Estimates for ideal, clean interfaces

| Crystal | Functional | Work of separation [J/m²] |
|---|---|---|
| BaSiO3 (001) [P2_12_12_1] on GaF3 (11-20) [R-3c] | ML-estimated r2SCAN+rVV10 | 0.9 |
| Ag3Sn (001) [Pmmn] on Ir4Si5 (001) [P2_1/m] | ML-estimated r2SCAN+rVV10 | 2.1 |